Surrogate-model predictions

| Compound | Case | Functional | Remark | Energy of the 0/-1 transition above the valence band top [eV] |
|---|---|---|---|---|
| monoclinic HfO2 | As in place of one Hf atom next to a missing O atom | ML-estimated HSE06 | shallow levels aren't counted | 3.84 |